Output of a DFT surrogate (not simulated directly).

We ran ML-r²SCAN on amorphous Sr74Ta18Si8 (remark: a learned potential made the glass) and found that its gravimetric density is 3.9 g cm⁻³. When the (131) surface of Zr6ON5 (C2/m) is calculated with ML-r²SCAN, the DFT-r2SCAN adsorption energy of atomic fluorine is -2.7 eV. When hexagonal ZnS(10-10) [4H polytype] on BaMg2Bi2(0001) is calculated with ML-r2SCAN+rVV10 with HSE06 band edges, the VBO (film relative to the substrate) is -2.2 eV. We ran ML-r2SCAN with HSE06's shift on amorphous Ti63Mg32Ta5 oxide (remark: a learned potential made the glass; this method failed a lab check) and found that its estimated optical band gap Eg from the Tauc plot is 4.2 eV. When CuNiMg2Ge2 (Ibam) is calculated with ML-r²SCAN, the formation energy per atom is -0.2 eV per atom. When the (110) face of Pd12P2H5 (P4mm) is calculated with ML-r²SCAN, the work function φ is 4.8 eV. We ran ML-r²SCAN on ZnSc2N2 (I4/mmm) and found that its plasma energy is 4.0 eV. We ran ML-r2SCAN+rVV10 on Ir(001) on YPO4(100) (zircon structure) (remark: this method failed a lab check) and found that its work of separation is 1.0 J/m^2. When V3Ge on ZnTe(001) is calculated with ML-r²SCAN, the interface energy is 1.2 J/m^2. When NiGdCsO3 (Pbcm) (at 300 kelvin) is calculated with ML-r²SCAN, the lattice contribution to thermal conductivity in the isotopically pure limit is 3.1 W/(m K). We ran ML-r2SCAN+rVV10 on amorphous In0.47Ge0.33La0.2Ox (remark: a learned potential made the glass) and found that its gravimetric density is 6.0 g cm⁻³. We ran ML-PBEsol on Be6BN4 (R3m) and found that its compression modulus is 210 GPa. When CaLaAgSe3 (Pnma) is calculated with ML-r²SCAN, the formation energy per atom is -1.8 eV per atom. When amorphous Al0.39Zn0.37In0.24Ox is calculated with ML-r²SCAN (remark: a learned potential made the glass), the static dielectric constant is 12. When the (211) face of Sn5Zn6Sb12 (I-43m) is calculated with ML-r²SCAN, the surface energy is 0.5 J/m^2. When MoCuPt (Pmmm) is calculated with ML-r²SCAN, the estimated electronic band gap is 0.0 eV. We ran ML-PBEsol on ZrSe (P63/mmc) and found that its compression modulus is 137 GPa. When Ru6Mo10Ti5Ta13Hf2 (R-3) is calculated with ML-r²SCAN, the electron-phonon resistivity at 300 K is 14 micro-ohm cm. When amorphous AlGaTiOx (Al:Ga:Ti = 86:11:3) is calculated with ML-r²SCAN (remark: a learned potential made the glass), the energy of formation (E_form) is -3.0 eV per atom. When bilayer FrHg5Cl11 is calculated with ML-r2SCAN+rVV10 (remark: this method failed a lab check), the work of separation is 0.38 J/m^2. We ran ML-r²SCAN on the (321) surface of LuTh2Sn6 (I41/amd) and found that its work function φ is 3.9 eV. When the (0001) surface of Gd3Mn2C6 (P63/m) is calculated with ML-r²SCAN, the surface energy is 1.5 J/m^2. When C7H5ONS (P2_1) is calculated with ML-r²SCAN, the effective mass of a hole (m*h) is 6 m_e. When Ni replacing Sn in SnZn2SiP4 (Pmn2_1) is calculated with ML-HSE06 (remark: further charges may be stable), the ε(-/0) − Ev is 0.2 eV.